Properties predicted by machine learning for real and hypothetical materials (not calculations):

formula, space group, case, method, result
K2LiVO4, P212121, temperature: 300, ML-DFT (r2SCAN), "isotopically pure average lattice thermal conductivity at 300 K (r2SCAN, BTE) 0.8 W m-1 K-1"
SrCaSb2O7, "Fd-3m, #227", (100) facet, ML-DFT (r2SCAN), ionization potential 5.2 eV